# A fitted model's guesses for real and hypothetical materials

[ML-r2SCAN and r2SCAN+rVV10] orthorhombic Pt1 S1 in No. 44: clamped-ion dielectric permittivity ε(∞) = 14.5
[ML-HSE06 hybrid DFT] orthorhombic Cl6 Cu2 Re1 in No. 18: clamped-ion dielectric permittivity ε(∞) = 4.05
[ML-r2SCAN and r2SCAN+rVV10] orthorhombic Al2 Ca3 Sb4 in No. 58: clamped-ion dielectric permittivity ε(∞) = 10.6
[ML-HSE06 hybrid DFT] orthorhombic S1 Sn1 in No. 44: clamped-ion dielectric permittivity ε(∞) = 10.1
[ML-r2SCAN meta-GGA] triclinic C8H13NO7 in No. 2: electronic contribution to the dielectric constant from r2SCAN = 2.60
[ML-r2SCAN meta-GGA] monoclinic As1 Au1 Ba4 Ga6 S6 Se10 in No. 6: electronic contribution to the dielectric constant from r2SCAN = 5.97
[ML-r2SCAN meta-GGA] rhombohedral Ba3 K1 O6 V1 in No. 167: clamped-ion dielectric permittivity ε(∞) = 4.36
[ML-HSE06, on the structure from r2SCANh] monoclinic O6 Sr1 W2 in No. 12: ε_∞ (HSE06) = 4.24
[ML-HSE06 hybrid DFT] tetragonal Cl3 Fe1 in No. 140: clamped-ion dielectric permittivity ε(∞) = 3.68
[ML-r2SCAN meta-GGA] tetragonal B6 O11 Sr2 in No. 100: electronic contribution to the dielectric constant from r2SCAN = 2.75
[ML-r2SCAN and HSE06] Gd3La5O12 in P1: clamped-ion dielectric permittivity ε(∞) = 3.76
[ML-HSE06 hybrid DFT] orthorhombic F7 Ga1 Lu1 in No. 21: clamped-ion dielectric permittivity ε(∞) = 2.41
[ML-r2SCAN meta-GGA] monoclinic As1 O6 Sc1 Sr2 in No. 14: electronic contribution to the dielectric constant from r2SCAN = 4.03
[ML-r2SCAN meta-GGA] trigonal Li5 Nb5 O18 W1 in No. 143: clamped-ion dielectric permittivity ε(∞) = 4.88
[ML-r2SCAN meta-GGA] tetragonal In2 O11 Sn2 Zn4 in No. 122: clamped-ion dielectric permittivity ε(∞) = 4.21
[ML-HSE06 hybrid DFT] orthorhombic As1 Ga1 O4 in No. 65: clamped-ion dielectric permittivity ε(∞) = 3.92